ML estimates for real and hypothetical materials (not calculations)

C6H8CdN10O4 (space group C2/c)
functional: ML-r2SCAN+rVV10
effective hole mass: 10.3 mₑ

HgNp(PO4)2 (space group C2/m), H at an interstitial site (H_{i}), at the allowed chemical potentials that minimize its formation energy
functional: ML-r2SCAN with HSE06 band edges
remark: further charges may be stable
midgap formation energy: 0.38 eV

InxAl1−xP (x = 0.9375)/AlAs1−xPx (x = 0.1875) heterojunction grown on InP(001)
functional: ML-HSE06 + SOC
remark: this method failed a lab check
hole barrier from In0.9375Al0.0625P into AlAs0.8125P0.1875: -0.07 eV

Ba4ZrV3O12 (space group C2)
functional: ML-HSE
estimated bandgap energy: 2.30 eV

La3In3Fe2PtRh3 (space group P-3m1)
functional: ML-r²SCAN
shear elastic modulus: 28.1 GPa

Na6SnSe4 (space group P6_3mc)
functional: ML-r²SCAN
electronic part of the relative permittivity (εel): 4.52

Zr2AlSe (space group Cmcm)
functional: ML-HSE
estimated bandgap energy: 0.00 eV

Y4BSbAsSe (space group P4/mmm)
functional: ML-r²SCAN
shear elastic modulus: 51 GPa

SnTiSi3Se (space group C2/m)
functional: ML-r²SCAN
E_form: -0.35 eV per atom

dicalcium silicate (space group I4/mmm), Ca-site Co (Co_{Ca})
functional: ML-r2SCAN with HSE06 band edges
remark: further charges may be stable
transition level ε(-1/0) measured from the VBM: 4.16 eV

orthorhombic Ca3GeO (110)/cubic Ge (100) junction
functional: ML-r2SCAN+rVV10 with HSE06 band edges
hole barrier from Ca3GeO into Ge: 0.12 eV

glassy 76.5HfO2·23.5Lu2O3
functional: ML-r2SCAN+rVV10
remark: a learned potential made the glass
E: 138 GPa

MgCu3 (space group I4/mmm)
functional: ML-r²SCAN
estimated bandgap energy: 0.00 eV

Y2AgO3 (space group C2/m)
functional: ML-r²SCAN
effective mass of electrons: 0.74 mₑ

InxGa1−xSb (x = 0.25)/Al0.4375Ga0.5625As0.0625Sb0.9375 heterojunction grown on GaAs(001)
functional: ML-HSE06 + SOC
remark: this method failed a lab check
hole barrier from In0.25Ga0.75Sb into Al0.4375Ga0.5625As0.0625Sb0.9375: 0.35 eV

amorphous Si9Ga4Te87
functional: ML-r2SCAN+D3
remark: a learned potential made the glass
estimated bandgap without tail states: 0.94 eV

Ta2Si on SiGe(110)
functional: ML-r2SCAN with HSE06 band edges
remark: this method failed a lab check
electron barrier height: 0.59 eV

Au31InS16 (space group R-3m), (0001) surface
functional: ML-r2SCAN+rVV10
ionization potential: 5.78 eV

I4/mmm TaNi2(001) on R-3c LaAlO3(11-20)
functional: ML-r2SCAN+rVV10
remark: this method failed a lab check
work of separation W_sep: 1.80 J m-2

BaPb3O4 (space group P-62c)
functional: ML-r²SCAN
ion-clamped dielectric constant (r²SCAN): 5.26

film of face-centered cubic Ag (111) on columbite MgNb2O6 (100)
functional: ML-r2SCAN+rVV10 with HSE06 band edges
remark: this method failed a lab check
electron barrier height: 2.14 eV

orthorhombic CaNb2O4 (100)/monoclinic TaON (111) interface
functional: ML-r2SCAN+rVV10
remark: this method failed a lab check
work of separation W_sep: 1.49 J m-2

Sc3V3W2O15 (space group Pmmm)
functional: ML-r2SCAN+U
shear elastic modulus: 97 GPa

Ta3Tc/a-SiO2
functional: ML-r²SCAN
remark: a learned potential made the glass
work per unit area to separate the interface without relaxation: 2.35 J m-2